None of the values below was calculated or measured; each is a machine-learned estimate of what the named method would yield. Some random noise has been added.

Evaluating the binding energy of the complex (isolated defects minus complex) for neutral pair from neutral constituents for an Au–Cr defect pair (Au_i–Cr_i) in Ge with estimated HSE gives about 0.85 eV.
The estimated HSE functional places the binding energy (positive if they attract) (between neutral defects) for a carbon–vacancy defect pair (C$_{\mathrm{i}}$–V$_{\mathrm{Ti}}$) in anatase TiO$_2$ at about 6.56 eV.
The table lists the estimated r²SCAN interface segregation energy (referenced to the dopant inside the semiconductor, negative if the best interface site attracts it) for substitutional S at the interface of Ru (hcp) on Si (110) (remark: an idealized interface) as -1.81 eV.
For the interface between CuZn (110) and MgO (110) (rock salt type) containing 0.58 ML of B (remark: this method failed a lab check: a work of adhesion's change between two substrates), we find the estimated r²SCAN+rVV10 work of separation after relaxation to be 2.1 J m-2.
The predicted binding energy (positive if they attract) (between neutral defects) for the v_Ga–In_Ga pair in zincblende gallium arsenide (F-43m), using estimated HSE, is 0.4 eV.
Our estimated r²SCAN+rVV10 estimate of the relaxed work of separation (cost per unit area of detaching the film, with the impurity on the more favourable face) for ThO$_{2}$ (111) (fluorite type) coated with Co (0001), with an amount of O equivalent to 1/4 ML at the boundary (remark: this method failed a lab check: a work of adhesion's change between two substrates) is 1.0 J m-2.
Result for substitutional N on the Si site at the buried interface of Pt$_{2}$Si-covered SiGe (100) (remark: an idealized interface), estimated r²SCAN level, segregation energy per dopant atom: 0.5 eV.
Estimated E_b (neutral defects, energy cost of separating the pair) for the Se_Te–Niᵢ center in zinc telluride (ZnTe) (estimated HSE): about 0.3 eV.
The value we adopt for the estimated HSE pairing energy for neutral defects (isolated defects minus complex) of the complex formed by S in an interstitial position and Ag in an interstitial position in α-germanium is 1.3 eV.
With estimated r²SCAN, the segregation energy per atom (most stable interface position minus a position inside the semiconductor) for an extra Ti atom between lattice sites at the interface between ScNi$_{2}$Ga and Si (100) (remark: an idealized interface) is -1.4 eV.
